Properties predicted by machine learning for possibly hypothetical materials.

ML-r²SCAN with HSE06 band edges gives a Nb6C5/4H-SiC(0001) stack (remark: this method failed a lab check) a Schottky barrier Φ_n of 0.47 eV.
ML-RPBE gives a (100)-oriented In5Si2S2 surface in Cmce a RPBE ΔE_ads(*N) of 0.98 eV.
ML-r2SCAN gives AgMn2SiF8 in I4mm an average electron effective mass of 0.63 m_0.
ML-r2SCAN predicts that a neutral B-site vacancy (V(B)) in NbRu2B in P2_1/c (B-rich) has an E_f of 1.96 eV.
ML-r²SCAN with hybrid band edges predicts that amorphous Tb2O3 on Ge (remark: a learned potential made the glass; this method failed a lab check; 4f levels left out) has an electron barrier height of 2.35 eV.
ML-r²SCAN with HSE06 band edges gives a Zn-on-Hg antisite (Zn(Hg)) in ordered Hg0.4Zn0.6S in C2 (remark: further charges may be stable) a (+1/0) charge transition level above the VBM of 0.01 eV.
ML-r²SCAN+rVV10 gives a pair of Cd_Zn and Zn_Cd antisite defects in ordered Zn0.8Cd0.2Te in P3m1 (charge: 0) a formation energy of a pair of neighbouring anti-site defects of -0.15 eV.
ML-BEEF-vdW, on RPBE's structures gives the (10-2) surface of C19H16BrP in P21 a ΔE_ads of H* (DFT, BEEF-vdW) of 0.66 eV.
ML-r²SCAN with HSE06 band edges predicts that a Ca5Ge3/InP(001) stack (remark: this method failed a lab check) has a Schottky barrier Φ_n of 0.16 eV.
ML-r²SCAN+rVV10 gives Cs2BaZn12Sn3O17 in P1 a formation energy per atom of -1.68 eV atom⁻¹.
ML-r²SCAN+D3 predicts that amorphous Sb14Si5Se72S9 (remark: a learned potential made the glass) has a formation energy of -0.06 eV atom⁻¹.
ML-HSE06 gives Pu9PdCl9F18 in P-1 an estimated energy band gap of 1.48 eV.
ML-r²SCAN+rVV10 with HSE06 band edges predicts that the RbBr(100) [Fm-3m]/In6WO12(0001) [R-3] heterojunction has a hole barrier from RbBr into In6WO12 of 0.44 eV.
ML-r²SCAN with HSE06's shift predicts that amorphous Bi2O3-La2O3 (molar ratio 61:39) (remark: a learned potential made the glass; this method failed a lab check) has an estimated Tauc gap of 3.16 eV.
ML-r²SCAN with HSE06 band edges gives In on Ge's site in Ge7Si9 in Pm (in the growth that favours it most) (remark: further charges may be stable) a formation energy ΔE_f with the Fermi level at the center of the bandgap of 0.83 eV.
ML-r²SCAN with hybrid band edges predicts that a film of a-Sn0.8Cu0.2O1.8 on GaN (remark: a learned potential made the glass; this method failed a lab check) has an electron barrier height of -1.08 eV.
ML-r²SCAN+rVV10 with HSE06 band edges gives single-layer HfSe2/TaC(100) (remark: this method failed a lab check) a Schottky barrier Φ_n of 0.19 eV.
ML-r²SCAN+rVV10 gives C8Cl2O4F4·2H2O in P2_1/c a hole effective mass m_p* of 7.3 m_0.
ML-r²SCAN+rVV10 predicts that V2O5(001) [P2_1/m]/In(110) [I4/mmm] (remark: this method failed a lab check) has a work of interfacial separation of 1.25 J/m2.
ML-r2SCAN predicts that a neutral As-site vacancy (V(As)) in ZnAs in Cmcm (As-rich) has an E_f of 1.15 eV.
ML-r2SCAN predicts that Sc2Nb4Sn3C3 in C2/c has a formation energy per atom of -0.65 eV atom⁻¹.
ML-r2SCAN predicts that a (0001)-oriented Hf3S surface in R-3 has a γ_surf of 1.65 J/m2.
ML-r²SCAN+rVV10 with HSE06 band edges predicts that Ibam Ba2ZnBi2(010) on R-3 NaBiO3(0001) has a hole barrier from Ba2ZnBi2 into NaBiO3 of 3.58 eV.
ML-r²SCAN+rVV10 predicts that Ca2ZnN2(001) [I4/mmm]/ZnGa2O4(110) [Fd-3m] (remark: this method failed a lab check) has a work of interfacial separation of 1.33 J/m2.